Rough figures, taken from calculations and perturbed at random.

[approximate HSE06] The transition level below conduction band (0/-1) for the La-La pair (La_Zr–La_Zr) in zircon-type ZrSiO₄ is about 6.26 eV.
The valence offset (film less substrate) that approximate r²SCAN+rVV10 with HSE06 band edges assigns to a SrAs (10-10) (P-62m)/CaSe (100) (Fm-3m) stack is 1.2 eV.
Q: What is the approximate HSE06 + spin-orbit coupling segregation energy from the bulk for substitutional In on Si site 2 (3 Co and 4 Si neighbors) in layer 1 of the a-Co₀.₅₀Si₀.₅₀/Si interface (sample 1)? A: about -0.73 eV.
Next is diffusion of Rh-site Al via Rh vacancies in fcc rhodium (Fm-3m), where approximate r2SCAN puts the migration barrier (in all three dimensions) at 2.1 eV.
This section concerns Zn in place of Ge or Si at the interface of Si0.5Ge0.5 on Si(001) (1.69×10¹⁴ per cm²) (remark: the alloy is an ordered stand-in), whose partition energy (inside Si0.5Ge0.5 less inside Si) in approximate HSE06 is about -0.7 eV.
In the case of the F-H pair (F_O–Hᵢ) in zircon-type ZrSiO₄, the metastable transition level below conduction band (+1/0) from approximate HSE06 is about 4.0 eV.
For an Al₆Ge₅ (10-11) (R-3c)/Si₂N₂O (100) (Cmc2₁) stack, the conduction offset (film less substrate) expected from approximate r²SCAN+rVV10 with HSE06 band edges is about -2.6 eV.
Within approximate r2SCAN, the lowest energy found relative to the nearest pair (charge -2, 5.67 Å apart) for the Be-Zn pair (Be_Ga–Zn_Ga) in cubic gallium arsenide comes to -0.35 eV.
Note that the approximate r²SCAN+rVV10 with HSE06 band edges valence offset (film less substrate) for a ZrO₂ (110) (Fm-3m)/YAlO₃ (100) (Pnma) stack is about 1.45 eV.
With approximate HSE06, the binding energy (positive if they attract) (between neutral defects) for the C-Cd pair (C_N–Cd_Ga) in hexagonal gallium nitride is 0.6 eV.
Density functional theory with approximate r2SCAN puts the segregation energy (from the interior of Si0.5Ge0.5) for aluminum replacing germanium or silicon at the interface of Si₀.₅Ge₀.₅ grown on (001)-oriented germanium (2D concentration of 1.55×10¹⁴ atoms per cm²) (remark: the alloy is an ordered stand-in) at about -0.16 eV.
The unrelaxed work of separation for a Mn₃In/SiO₂ gate stack (remark: a learned potential made the glass), according to approximate r2SCAN, is 0.20 J/m².
